ML estimates for possibly hypothetical materials:

| formula | space group | system | theory | remark | result |
|---|---|---|---|---|---|
| amorphous Ge50Si31Se19 | - | - | ML-DFT-r2SCAN | a learned potential made the glass | low-frequency dielectric constant 17.3 |
| sodium holmium sulfide NaHoS$_2$ | P6$_3$/mmc | - | ML-r²SCAN+rVV10 | - | ΔE$_f$ -2.17 eV atom⁻¹ |
| NaSr10HgBiSb6 | F-43m | - | ML-r²SCAN+rVV10 | - | predicted E$_{gap}$ 1.13 eV |
| (100) La$_6$NSe$_3$S$_2$ surface | C2/m | - | ML-DFT-r2SCAN | - | electron work function 2.16 eV |
| a-Te$_{0.36}$Se$_{0.28}$P$_{0.26}$Sb$_{0.1}$ | - | - | ML-DFT-r2SCAN | a learned potential made the glass | low-frequency dielectric constant 23.4 |
| strontium scandium oxide Sr$_2$Sc$_2$O$_5$ | P2$_1$/c | (001)-oriented surface | ML-DFT-r2SCAN | - | specific surface energy 1.02 J/m^2 |
| Y$_3$Ga$_{12}$BiB$_{16}$O$_{48}$ | Cm | - | ML-DFT-r2SCAN | - | ΔE$_f$ -2.50 eV atom⁻¹ |
| Ga-Cr compound GaCr$_2$ | Fd$\bar{3}$m | - | ML-PBEsol + spin-orbit coupling | - | intrinsic resistivity at 300 K 68 μΩ-cm |
| K$_9$Na$_4$Sc$_3$U$_6$PoO$_{32}$ | P4/mmm | - | ML-DFT-r2SCAN | - | conduction-band effective mass 14.8 mₑ |
| Mn | I-43m | dilute Cu solute | ML-DFT-r2SCAN | - | heat of solution ΔH$_{sol}$ from the pure element -0.11 eV |
| tellurium in copper at 400 K | - | - | ML-DFT-r2SCAN | - | GB segregation free energy -0.97 eV |
| 2L-MgSe | - | - | ML-r²SCAN+rVV10 | this method failed a lab check | interfacial work of separation 0.261 J/m^2 |
| AgAu4Sn12 | Im-3 | (301) surface | ML-DFT-r2SCAN | - | specific surface energy 0.58 J/m^2 |
| Ti$_3$SiC$_2$(0001)/KH(110) interface | - | - | ML-r²SCAN+rVV10 with HSE06 band edges | this method failed a lab check | n-type barrier height 0.46 eV |
| amorphous SiO2/HfO2 with an oxide layer of 75% Pm and 25% Ta | - | - | ML-DFT-r2SCAN | a learned potential made the glass; this method failed a lab check; the HfO2 is largely crystalline | V$_{th}$ shift -0.401 V |
| RuAl(110) on La-ended La2SiO5(010) (X1 oxyorthosilicate structure) | - | - | ML-r²SCAN+rVV10 with HSE06 band edges | - | n-type barrier height 2.38 eV |
| potassium rubidium indium arsenide K$_2$RbInAs$_2$ | Cmce | K vacancy | ML-r²SCAN+rVV10 with HSE06 band edges | further charges may be stable | (0/−1) defect level above the top of the valence band 0.19 eV |
| Ca-Zn-Cu compound CaZn$_2$Cu$_9$ | R$\bar{3}$m | (0001)-oriented surface | an ML model of the study of adsorption in HSE06 (starting from r²SCAN's structures) | - | HSE06 adsorption energy of HCOO -2.30 eV |
| NaTa$_x$Sb$_{1-x}$O$_3$ (x = 0.5)/CaHfO$_3$ heterojunction, pseudomorphic on LaGaO$_3$(001) | - | - | an ML model of a dielectric-dependent hybrid + spin-orbit coupling | this method failed a lab check | valence band offset (NaTa$_{0.5}$Sb$_{0.5}$O$_3$ relative to CaHfO$_3$) -0.38 eV |
| 2L-NaTaCl$_6$ | - | - | ML-r²SCAN+rVV10 | this method failed a lab check | interfacial work of separation 0.217 J/m^2 |
| copper indium oxide CuInO$_2$ | R$\bar{3}$m | - | ML-r²SCAN+rVV10 | - | bulk elastic modulus 143 GPa |
| rubidium copper phosphide Rb$_2$CuP | Cmcm | - | ML-r²SCAN+rVV10 | - | bulk elastic modulus 24.8 GPa |
| sodium magnesium copper arsenide NaMgCu$_2$As$_2$ | P$\bar{3}$m1 | - | ML-DFT-r2SCAN | - | intrinsic resistivity at 300 K 23.1 μΩ-cm |
| La$_3$Y$_8$LuInGa$_3$O$_{24}$ | P2$_1$/m | - | ML-DFT-r2SCAN | - | clamped-ion permittivity ε$_∞$ computed with the r2SCAN functional 4.06 |
| Bi$_2$Se$_3$O$_{10}$(100)/SrTiN$_2$(001) | - | - | ML-r²SCAN+rVV10 | this method failed a lab check | separation work 0.89 J/m^2 |
| ScIn3Ge3 | R-3 | - | ML-DFT-r2SCAN | - | modulus of rigidity 23.6 GPa |
| indium aluminum nitride In$_3$AlN$_4$ | Cm | N interstitial | ML-r²SCAN with HSE06 band edges | further charges may be stable | (+1/0) defect level above the top of the valence band 1.36 eV |
| potassium magnesium fluoride K$_2$MgF$_4$ | Cm | - | ML-DFT-HSE06 | - | electronic dielectric constant 1.90 |
| In$_x$Al$_{1-x}$As (x = 0.25)/In$_x$Al$_{1-x}$As (x = 0.6875) heterojunction, pseudomorphic on Ge(110) | - | - | ML-HSE06 + spin-orbit coupling | this method failed a lab check | valence band offset (In$_{0.25}$Al$_{0.75}$As relative to In$_{0.6875}$Al$_{0.3125}$As) -0.40 eV |
| Pnma BaI2(001) on P3121 Se(10-10) | - | - | ML-r²SCAN+rVV10 with HSE06 band edges | - | valence band offset (BaI$_2$ relative to Se) -0.42 eV |
| Ag$_2$SnTeS$_2$ | Imm2 | Co on the Sn site | ML-DFT-HSE06 | further charges may be stable | (+1/0) defect level above the top of the valence band 0.01 eV |
| Ti2Si2WC5 | C2/m | - | ML-DFT-r2SCAN | - | intraband plasma frequency 3.66 eV |